| compound | space group | system | theory | remark | result |
|---|---|---|---|---|---|
| CaBiO2At | I4mm, #107 | - | ML-r2SCAN meta-GGA | - | effective mass of holes 0.69 m_0 |
| Sr2P2S6 | P21/c, #14 | S vacancy defect (VS) | ML-r2SCAN+rVV10 with HSE06 band edges | further charges may be stable | acceptor level (0/-1) above Ev 3.49 eV |
| Sn2GeSb3As | P-3m1, #164 | (0001) facet | ML-DFT (PBEsol) | - | γ_surf 0.17 J/m² |
| Nb3NiRu2 | Cmmm, #65 | - | ML-r2SCAN, quasi-harmonic to first order | - | direction-averaged linear expansion coefficient αL(300 K) computed with the r2SCAN functional 7.4 10⁻⁶/K |
| K3TmZr2O7 | P63/mcm, #193 | - | ML-r2SCAN meta-GGA | - | me* 0.91 m_0 |
| Cu3P2 | R-3m, #166 | - | ML-r2SCAN+rVV10 | - | predicted Eg 0.00 eV |
| Rb2NiGe3P6 | R3m, #160 | (11-20) facet, from the bulk band edges | ML-r2SCAN meta-GGA | - | ionisation energy 4.02 eV |
| AlGaN (43.75% Al)/In0.0625Al0.3125Ga0.625N heterostructure (substrate: Al0.5625Ga0.4375N(0001)) | - | - | ML-HSE06 + spin-orbit coupling | this method failed a lab check | Ec(second layer) - Ec(first layer) -0.37 eV |
| hexagonal Co (0001)/monoclinic XeF4 (100) stack | - | - | ML-r2SCAN+rVV10 with HSE06 band edges | this method failed a lab check | electron barrier height 1.91 eV |
| Ba2MgAsP | Cmc21, #36 | - | ML-r2SCAN and r2SCAN+rVV10 | - | static dielectric constant κ 15.8 |
| Dy6Te6Pb3AuS6O43 | C2/c, #15 | - | ML-r2SCAN meta-GGA | without LO-TO splitting | highest optical phonon frequency at Γ 1148 1/cm |
| BiAuCl6 | C2/c | - | ML-r2SCAN+rVV10 | - | bulk modulus B 16.4 GPa |
| Sr2VMoO6 | Fmm2 | - | ML-r2SCAN+U | - | predicted Eg 0.47 eV |
| Ca2SiS4 | P21/m, #11 | neutral S vacancy defect (VS), μ_S at the S-rich limit | ML-r2SCAN+rVV10 | - | defect formation energy 2.86 eV |
| a-C66Si20H14 (2.384 g/cc) | - | - | ML-r2SCAN+rVV10 | a learned potential made the glass | ΔEf 0.40 eV atom⁻¹ |
| stack with a mixed oxide of phosphorus (50%) and cerium (50%) between amorphous SiO2 and amorphous HfO2 | - | - | ML-r2SCAN meta-GGA | a learned potential made the glass; this method failed a lab check; the HfO2 is largely crystalline | Vth shift -0.591 V |